Estimates for ideal, clean interfaces

| Compound | Theory | Remark | Work of separation [J m-2] |
|---|---|---|---|
| P42/mnm MoO2(101) deposited on Pnma LaInO3(110) | surrogate r2SCAN+rVV10 | this method failed a lab check: work of separation | 2.2 |
| P-43m Cu3VSe4(100) on Pm-3m PbTiO3(100) | surrogate r2SCAN+rVV10 | - | 1 |
| P-6m2 WC(10-11) on I41/amd Sn(100) | surrogate r2SCAN+rVV10 | - | 2.6 |
| P-3m1 NiTe2(0001) deposited on Pnnm InS(010) | surrogate r2SCAN+rVV10 | this method failed a lab check: work of separation | 0.3 |
| Y(0001) on top of Ti-terminated Ti3AlC2(0001) | surrogate r2SCAN+rVV10 | this method has passed no lab check, and failed one on pairs that react | 3 |
| Pm-3m TbZn(110) deposited on R-3m SrZrN2(10-14) | surrogate r2SCAN+rVV10 | this method failed a lab check: work of separation | 1.6 |
| NiAl(110) on top of PtCoO2(01−12) | surrogate r2SCAN+rVV10 | this method has passed no lab check, and failed one on pairs that react | 2.5 |
| I41/a CaWO4(001) deposited on R-3m NaN3(01-12) | surrogate r2SCAN+rVV10 | - | 0.6 |